# Approximate values from a learned model (not first-principles results)

Calculations on iridium in aluminum at 500 K with ML-DFT-r2SCAN yield a grain boundary segregation free energy of -0.6 eV. With ML-DFT-HSE06, we obtain for a chromium dopant on a bismuth site in cubic BiDyPd in F4̄3m (remark: further charges may be stable; 4f levels left out) a transition level ε(0/-1) measured from the VBM of 0.0 eV. With ML-r2SCAN+rVV10, we obtain for the 1L-PdSe₂/WSi₂(110) interface an unrelaxed work of adhesion of 2.4 J m-2. With ML-DFT-HSE06, we obtain for a fluorine dopant on a sulfur site in triclinic NbS₃ in P1̄ (remark: further charges may be stable) a transition level ε(0/-1) measured from the VBM of 0.8 eV.